{"compound": "Y2AlF9", "space_group": "P-3m1, trigonal", "system": "F vacancy, optimal growth conditions for forming the defect", "method": "ML-r2SCAN with HSE06 band edges", "remark": "further charges may be stable", "defect formation energy E^f for a mid-gap Fermi level [eV]": -0.75}
{"compound": "ZnTe(110)/HfO2(001) (Pbca) heterojunction", "method": "ML-r2SCAN+rVV10 with HSE06 band edges", "barrier height for holes going from ZnTe to HfO2 [eV]": 3.55}
{"compound": "(0001)-oriented Rb6Bi7Te14 surface", "space_group": "P-3m1, trigonal", "method": "ML-r2SCAN+rVV10", "work function [eV]": 5.55}
{"compound": "Pd7NGe", "space_group": "Imm2, orthorhombic", "method": "ML-r²SCAN", "predicted electronic band gap [eV]": 0.00}
{"compound": "NaGe3P3", "space_group": "Pmc21, orthorhombic", "system": "T/K = 300", "method": "ML-r²SCAN", "lattice thermal conductivity κ_pure of isotopically pure material [W/(m·K)]": 4.2}
{"compound": "amorphous Ga76Ge18P6 oxide", "method": "ML-r2SCAN with HSE06's shift", "remark": "a learned potential made the glass; this method failed a lab check", "predicted Tauc optical gap [eV]": 3.69}
{"compound": "Nb3Rh contact on GaAs(110)", "method": "ML-r2SCAN with HSE06 band edges", "remark": "this method failed a lab check", "electron Schottky barrier [eV]": 0.54}
{"compound": "beta-HfB2O5", "system": "H at an interstitial site", "method": "an ML model of the study of a defect (r2SCAN, against HSE06's band edges, with one trapped carrier's self-interaction removed)", "remark": "further charges may be stable", "ΔEf of the defect at midgap under optimal growth conditions for its formation [eV]": 1.48}
{"compound": "amorphous Sc12Si12Sb15Se61 (at.%)", "method": "ML-r2SCAN+rVV10", "remark": "a learned potential made the glass", "elastic modulus (E) [GPa]": 21.1}
{"compound": "HgGa2S4", "space_group": "I-4, tetragonal", "method": "ML-HSE", "predicted electronic band gap [eV]": 2.68}
{"compound": "AgMg(110)/C(110) (diamond type)", "method": "ML-r2SCAN+rVV10", "remark": "this method failed a lab check", "interface separation energy [J/m2]": 2.71}
{"compound": "δ-Y2Si2O7", "space_group": "Pnma, orthorhombic", "system": "neutral Y vacancy, Y-rich conditions", "method": "ML-r²SCAN", "formation energy [eV]": 15.96}
{"compound": "Ba", "space_group": "Im-3m", "system": "dilute Ta solute", "method": "ML-r²SCAN", "E_sol relative to the pure solute element [eV]": 2.07}
{"compound": "La2CrC2", "space_group": "C2/m", "system": "(20-1) surface", "method": "ML-r2SCAN+rVV10", "surface energy [J/m2]": 1.10}
{"compound": "Ba4Ti3O10", "space_group": "C2/c, monoclinic", "method": "ML-r²SCAN", "electron effective mass m* [m0]": 2.51}
{"compound": "(10-10)-oriented HoSbSi surface", "space_group": "P63/mmc, hexagonal", "method": "ML-r²SCAN", "work function [eV]": 4.26}
{"compound": "amorphous (TiO2)0.73(PbO)0.16(SiO2)0.11", "method": "ML-r2SCAN+rVV10", "remark": "a learned potential made the glass", "mass per unit volume [g/cm³]": 4.64}
{"compound": "Sr2Hf3Cr2FeWO9", "space_group": "Cmcm", "system": "(221) surface", "method": "ML-RPBE", "ΔE_O (RPBE) [eV]": -1.91}
{"compound": "amorphous Y42Se54Te4", "method": "ML-r2SCAN+rVV10", "remark": "a learned potential made the glass", "mass per unit volume [g/cm³]": 5.19}
{"compound": "amorphous (TeO2)0.602(Bi2O3)0.108(La2O3)0.096(ZrO2)0.193", "method": "ML-r2SCAN+rVV10", "remark": "a learned potential made the glass", "elastic modulus (E) [GPa]": 50.7}
{"compound": "Sn2SeS3", "space_group": "C2/m", "system": "S vacancy", "method": "ML-DD-RSH-CAM", "remark": "further charges may be stable", "ε(0/1+) − Ev [eV]": 1.38}
{"compound": "(100)-oriented Ti2Mo2P3 surface", "space_group": "C2/m, monoclinic", "method": "ML-r²SCAN", "surface energy [J/m2]": 1.78}
{"compound": "BaCa2Se3", "space_group": "P-3m1", "method": "ML-HSE", "predicted electronic band gap [eV]": 2.70}
{"compound": "BaGa3(PO4)3", "space_group": "Imma, orthorhombic", "method": "ML-r2SCAN+U", "electron effective mass m* [m0]": 0.69}
{"compound": "Ba4Al6O12Te", "space_group": "I-43m, cubic", "method": "ML-r2SCAN and r2SCAN+rVV10", "high-frequency relative permittivity": 3.19}
{"compound": "NaBiS2", "space_group": "R-3m", "system": "at 300 K", "method": "ML-r2SCAN+rVV10", "lattice thermal conductivity κ_pure of isotopically pure material [W/(m·K)]": 2.00}
{"compound": "(11-20)-oriented MgSi4C4Te surface", "space_group": "R3m, rhombohedral", "method": "ML-r2SCAN+rVV10", "ionization energy [eV]": 4.87}
{"compound": "LaAgIn", "space_group": "P-62m", "system": "(0001) surface", "method": "ML-r²SCAN", "work function [eV]": 2.86}
{"compound": "(001)-oriented YPdCo2 surface", "space_group": "Pmmn, orthorhombic", "method": "ML-r²SCAN", "work function [eV]": 3.46}
{"compound": "Na3Y2ScS6", "space_group": "C2/m", "method": "ML-r2SCAN+rVV10", "remark": "without LO-TO splitting", "ω_max(Γ) [cm-1]": 314}
{"compound": "LaScSi4SO9", "space_group": "R-3, rhombohedral", "method": "ML-r²SCAN", "electron effective mass m* [m0]": 8.4}
{"compound": "(01-11)-oriented Gd2O2Se surface", "space_group": "P-3m1, trigonal", "system": "from the bulk band edges", "method": "ML-r²SCAN", "ionization energy [eV]": 5.16}